Neural-network predictions for known or invented materials (not simulated directly):

When a v_Al[0] center in Al3C (P3) (Al-rich) is calculated with ML-r²SCAN, the ΔEf is 0.78 eV.
When a v_Te[0] center in Hf2Zr3Te6Au4 (Immm) (Te-rich) is calculated with ML-r²SCAN, the ΔEf is 2.55 eV.
We ran ML-r²SCAN on a v_C[0] center in C15H13FN2O (P2_1) (C-rich) and found that its ΔEf is 0.24 eV.
When a v_Zn[0] center in LaCeSc4Zn18 (I4_1/amd) (Zn-rich) is calculated with ML-r²SCAN, the ΔEf is 1.08 eV.
We ran ML-r²SCAN on a v_N[0] center in Mg3GaN3 (C2/m) (N-rich) and found that its ΔEf is 2.72 eV.
When a neutral O vacancy in Nd7SNb8O24 (P21/m) (O-rich) is calculated with ML-r²SCAN, the ΔEf is 5.76 eV.
We ran ML-r2SCANh on a neutral O vacancy in Nd2MgTiO6 (P21/c) (O-rich) and found that its ΔEf is 6.68 eV.
When a v_O[0] center in MgC2O4 (P2_1/c) (O-rich) is calculated with ML-r²SCAN, the ΔEf is 4.50 eV.
When a v_P[0] center in Zr6La2P (C2/m) (P-rich) is calculated with ML-r²SCAN, the ΔEf is 4.18 eV.
When a v_O[0] center in KAgO (I4/mmm) (O-rich) is calculated with ML-HSE, the ΔEf is 2.87 eV.
When a v_O[0] center in Sr2AlReO6 (I4/m) (O-rich) is calculated with ML-r²SCAN, the ΔEf is 5.28 eV.
We ran ML-r²SCAN on a v_Ti[0] center in SrTiGeO5 (P2_1/c) (Ti-rich) and found that its ΔEf is 14.68 eV.
We ran ML-r²SCAN on a v_C[0] center in HfNb3C4 (P2_1) (C-rich) and found that its ΔEf is 0.27 eV.
We ran ML-r²SCAN on a v_Mg[0] center in MgNpF6 (R-3) (Mg-rich) and found that its ΔEf is 9.98 eV.
We ran ML-r²SCAN on a v_N[0] center in Sr4TiN4 (P-1) (N-rich) and found that its ΔEf is 2.89 eV.
We ran ML-r²SCAN on a v_Rh[0] center in TaRh5 (Cmmm) (Rh-rich) and found that its ΔEf is 2.13 eV.